Task: estimate the ML-r2SCAN+rVV10 result for monoclinic Ba3Sr2CaTe6 (C2/m, monoclinic) (300 K).
Answer: median mean free path (MFP) of heat-conducting phonons 32.0 nm

Q: What does ML-r2SCAN give for monoclinic Ag2Ga2Se3Te (C2, monoclinic) (300 K)?
A: The median mean free path (MFP) of heat-conducting phonons is 4.5 nm.

Q: What does ML-r2SCAN give for Cs4ZrO4 (P-1) (at 300 K)?
A: The median mean free path (MFP) of heat-conducting phonons is 6.6 nm.

Task: estimate the ML-r2SCAN result for orthorhombic Y3SbO7 (Cmcm, orthorhombic) (300 K).
Answer: median mean free path (MFP) of heat-conducting phonons 9.3 nm

Q: What does ML-r2SCAN give for SrCaZnSb2 (Cmc21) (at 300 K)?
A: The median mean free path (MFP) of heat-conducting phonons is 17.8 nm.

Q: What does ML-r2SCAN+rVV10 give for triclinic C9H17B9FeO2 (P-1, triclinic) (300 K)?
A: The median mean free path (MFP) of heat-conducting phonons is 16.9 nm.

Q: What does ML-r2SCAN+U+rVV10 give for TlCl3 (P-1) (at 300 K)?
A: The median mean free path (MFP) of heat-conducting phonons is 11.2 nm.

Q: What does ML-r2SCAN give for cubic Zr3Co3Sb4 (I-43d, cubic) (300 K)?
A: The median mean free path (MFP) of heat-conducting phonons is 28.9 nm.

Q: What does ML-r2SCAN+U give for NiHf2O6 (Amm2) (at 300 K)?
A: The median mean free path (MFP) of heat-conducting phonons is 36.3 nm.

Task: estimate the ML-r2SCAN result for monoclinic Ti2Mn3Bi3Pb2S15 (P21/m, monoclinic) (300 K).
Answer: median mean free path (MFP) of heat-conducting phonons 10.0 nm

Q: What does ML-r2SCAN+rVV10 give for monoclinic SnTe2 (P21/c, monoclinic) (300 K)?
A: The median mean free path (MFP) of heat-conducting phonons is 6.7 nm.

Q: What does ML-r2SCAN+U give for monoclinic Cs2SrFeI5F (Cm, monoclinic) (300 K)?
A: The median mean free path (MFP) of heat-conducting phonons is 5.6 nm.